Y₂SiO₅(10-1) with a Ca₄Bi₂O(001) overlayer; ML-r2SCAN+rVV10 with HSE06 band edges; valence-band offset (Ca₄Bi₂O minus Y₂SiO₅): 4.9 eV